Estimated by a model fitted to DFT

surrogate HSE06 run on monoclinic HfO2, Al_Hf-Be_Hf complex finished: binding energy for E_F pinned at the conduction band's bottom = -0.03 eV
ML-estimated HSE06 run on alpha-Al2O3, O_i defect directly beside substitutional F on the O site finished: binding energy with the Fermi level at the conduction band's bottom = 1.06 eV
estimated HSE06 run on hexagonal GaN, single Si atom replacing N immediately neighbouring F at a site normally held by N finished: complex binding energy, F_N(+2) + Si_N(-1) → F_N–Si_N(+1) = 1.24 eV
ML-predicted HSE06 run on zinc-blende CdTe (space group F-43m), N on Te's site next to interstitial Fe finished: binding energy with the Fermi level at the conduction band's bottom = 0.25 eV
ML-HSE06 run on wurtzite AlN, Sb on the Al site beside a Be_Al substitution finished: binding energy (positive if they attract) (Be_Al(-1) + Sb_Al(0) → Be_Al–Sb_Al(-1)) = 0.33 eV
ML-estimated HSE06 run on cubic BN, Cl on N's site next to Cu on B's site finished: reaction energy gain for Cl_N(+2) + Cu_B(-2) → Cl_N–Cu_B(0) = 3.55 eV
ML-predicted HSE06 run on α-quartz GeO2, Si at a site normally held by Ge and Cd occupying one Ge site on neighbouring sites finished: binding energy at E_F = the host's own trapped hole's level = 0.38 eV
ML-HSE06 run on zinc-blende InP, B on In's site next to interstitial Cl finished: binding energy (attraction positive) for B_In(0) + Cl_i(0) → B_In–Cl_i(0) = 0.55 eV